Approximate values from a learned model (not first-principles results).

rhombohedral SrTcF6 in R-3m by ML-DFT (r2SCAN) (remark: without LO-TO splitting) => maximum zone-center phonon frequency (no LO-TO splitting) 629 cm^-1
rhombohedral La3SnO6 in R3 by ML-DFT (r2SCAN) => ε(0) 22.8